Surrogate-model predictions

Within ML-estimated r²SCAN+rVV10, cubic LaS(100)/C15 LuIr2(110) is found to have an interfacial work of separation of 2.52 J/m2. tetragonal VNi3(101)/tetragonal CuAu(110) was studied in ML-estimated r²SCAN+rVV10, where its interfacial work of separation equals 3.94 J/m2. Within ML-estimated r²SCAN+rVV10, cubic TmMg(100)/hexagonal Ta5N6(0001) is found to have an interfacial work of separation of 3.22 J/m2. tetragonal Nb5Ge3(101)/monoclinic LaNbO4(010) was studied in ML-estimated r²SCAN+rVV10 (remark: this method failed a lab check: work of separation), where its interfacial work of separation equals 1.68 J/m2. cubic YP(100)/cubic ScSb(100) was studied in ML-estimated r²SCAN+rVV10, where its interfacial work of separation equals 1.64 J/m2. Within ML-estimated r²SCAN+rVV10, hexagonal TaB2(10-11)/pyrochlore La2Zr2O7(110) (remark: this method failed a lab check: work of separation) is found to have an interfacial work of separation of 0.78 J/m2. Within ML-estimated r²SCAN+rVV10, P63/mmc Ti2GaN(0001) on Cmc21 Si2N2O(110) (remark: this method failed a lab check: work of separation) is found to have an interfacial work of separation of 3.01 J/m2. Within ML-estimated r²SCAN+rVV10, hexagonal Ti5Si3(0001)/rhombohedral Th3N4(0001) (remark: this method failed a lab check: work of separation) is found to have an interfacial work of separation of 2.15 J/m2.